Estimated by a model fitted to DFT

1. C40-type NbSi2(11−21)/Ir(001) interface: ML-predicted r2SCAN+rVV10 (remark: this method has passed no lab check, and failed one on pairs that react) work of separation W_sep 5.3 J/m²
2. tetragonal Zr5Te4(100)/cubic AlAs(110): ML-predicted r2SCAN+rVV10 (remark: this method failed a lab check: work of separation) work of separation W_sep 0.9 J/m²
3. tetragonal Nb3Si(100)/orthorhombic Cd2GeAs4(001): ML-predicted r2SCAN+rVV10 (remark: this method failed a lab check: work of separation) work of separation W_sep 2.5 J/m²
4. orthorhombic YGe(001)/MoSi2-type TaNi2(001): ML-predicted r2SCAN+rVV10 work of separation W_sep 2.9 J/m²
5. rhombohedral Sr2NBr(0001)/orthorhombic La3TaO7(110): ML-predicted r2SCAN+rVV10 work of separation W_sep 0.8 J/m²
6. rhombohedral Bi3Se4(0001)/orthorhombic BaH2(100): ML-predicted r2SCAN+rVV10 (remark: this method failed a lab check: work of separation) work of separation W_sep 0.7 J/m²
7. cubic LaTe(100)/CsCl-type LiTl(100): ML-predicted r2SCAN+rVV10 work of separation W_sep 0.9 J/m²
8. cubic ZrB12(100)/orthorhombic NiSi(001): ML-predicted r2SCAN+rVV10 work of separation W_sep 3.3 J/m²